Rough figures, taken from calculations and perturbed at random.

Method: approximate r2SCAN meta-GGA; property: diffusion activation energy Q; structure: Rh-vacancy-assisted migration of Rh-site Ge in fcc Rh; value: about 3.1 eV.
We consider N migration by the vacancy mechanism in Al2O3 (C2/m, θ-phase, on O's site, paired with a vacancy of O, charge -1) (remark: At the highest saddle the closed shell isn't the lowest electronic state), for which the approximate r2SCAN meta-GGA upper bound on the 3D migration barrier is about 4.70 eV.
Density functional theory with approximate r2SCAN+rVV10 puts the work of separation for hexagonal La (0001)/RuSb<sub>2</sub> (110) (remark: this method failed a lab check: work of separation) at about 2.71 J m⁻².
Approximate HSE06 hybrid DFT predicts the segregation energy relative to bulk silicon for the Ge/Si(001) heterostructure with an interfacial Ge or Si atom replaced by Sn (at a coverage of 1.69 × 10¹⁴ atoms cm⁻²) to be about -0.03 eV.
If approximate HSE06 + SOC is used for As for Si in plane 4 (site 1, with 1 Ge and 3 Si as neighbours) at a contact of amorphous Ti0.50(Si,Ge)0.50 on Si0.5Ge0.5, sample 2, the resulting dopant segregation energy referenced to the bulk is about -0.47 eV.
In the case of As_Si at the a-Ti<sub>0.50</sub>Si<sub>0.50</sub>/Si contact (sample 11, plane 1, site 3, neighbours: 6 Ti, 2 Si), the change in electron Schottky barrier height from approximate HSE06 + SOC is about -0.2 eV.
[approximate r2SCAN (VASP, unrelaxed)] The change in electron Schottky barrier height for wide sample 3 of the a-Ti<sub>0.50</sub>(Si,Ge)0.50/Si<sub>0.5</sub>Ge<sub>0.5</sub> contact stack with B in place of Ge in the film (site 3, coordination shell of 4 Ti and 3 Si) is about -0.02 eV.
Applied to O-vacancy-assisted migration of O-site F in monoclinic ZrO<sub>2</sub> (triply positive) (remark: The guest and the vacancy have formal charges of one sign, so they may repel, and be kept together only by the definition), approximate HSE06 hybrid DFT gives the highest TS energy among impurity hops as about 0.74 eV.
Question: For the B-Sn pair (B<sub>Si</sub>–Sn<sub>Si</sub>) in Si-I, what is the lowest energy found relative to the nearest-neighbour configuration for defects 4.52 Å apart in charge state -1 in approximate r2SCAN meta-GGA? Answer: 0.45 eV.
This section concerns substitutional Se on Ge or Si sites at the Si<sub>0.5</sub>Ge<sub>0.5</sub>/Si(110) interface (at a coverage of 1.19 × 10¹⁴ atoms cm⁻²) (remark: the alloy is an ordered stand-in), whose E(impurity in Si<sub>0.5</sub>Ge<sub>0.5</sub>) − E(impurity in Si) in approximate r2SCAN meta-GGA is about -0.18 eV.
The Schottky barrier to the conduction band obtained with approximate r2SCAN with HSE06 band edges for AlAs (110) contacted by MoN (remark: this method failed a lab check: a barrier's change between two contacts on one III–V crystal; this method failed a lab check: a barrier's change between two nitrides or other such compounds on Si or Ge) is about 0.97 eV.
Within the approximate r2SCAN meta-GGA approximation, the 3D migration energy barrier E<sub>m</sub> for Au migration by the interstitial mechanism in LiTaO3 (R3c, rhombohedral, charge +3) takes the value about 1.54 eV.
For the pair binding energy for C<sub>Si</sub> (q = +1) + V<sub>Si</sub> (q = 0) + h⁺ ⇌ (C<sub>Si</sub>-V<sub>Si</sub>) (q = +2) (> 0 is attractive) of the C-vacancy pair (C<sub>Si</sub>–V<sub>Si</sub>) in beta-Si<sub>3</sub>N<sub>4</sub> (remark: C_Si–v_Si(+2) can rearrange into a lower defect; the host may rearrange around C_Si–v_Si(+2); C_Si–v_Si can rearrange into a lower defect; v_Si can rearrange into a lower defect), approximate HSE06 hybrid DFT yields about 3.0 eV.
Note that the approximate r2SCAN+rVV10 with HSE06 band edges band offset VBM(bottom layer) − VBM(top layer) for a Mo<sub>0.75</sub>W<sub>0.25</sub>Te<sub>2</sub>/HfS<sub>2</sub> van der Waals heterostructure (remark: unreliable, as it has next to no gap; this method failed a lab check: barrier for holes) is -2.17 eV.
Applied to diffusion of interstitial Sb in ordered zinc-blende In<sub>0.5</sub>Ga<sub>0.5</sub>As (singly positive) (remark: The search reached its limit of time before it had tried every likely hop, so a lower path is likelier than usual), approximate r2SCAN meta-GGA gives the upper limit on E<sub>mig</sub> for (0 0 1) in-plane diffusion as 1.25 eV.
The metastable E<sub>c</sub> − ε(1+/0) for W on Hf's site next to a vacancy of Hf in HfZrO4 (Pc, an ordered alloy) (remark: the host may rearrange around W_Hf–v_Hf(+1); W_Hf–v_Hf can rearrange into a lower defect; a level of W_Hf–v_Hf may be missing), according to approximate HSE06 hybrid DFT, is 4.13 eV.
System: the interface of In<sub>0.25</sub>Al<sub>0.75</sub>As<sub>0.9375</sub>P<sub>0.0625</sub> with Al<sub>0.1875</sub>Ga<sub>0.8125</sub>As<sub>0.8125</sub>P<sub>0.1875</sub>, coherently strained to (001)-oriented GaAs; functional: approximate HSE06 + SOC; band offset CBM(second layer) − CBM(first layer): about 0.2 eV.
This section concerns PrHg (110)/MoSi<sub>2</sub> (001), whose work of separation in approximate r2SCAN+rVV10 is 2.9 J m⁻².
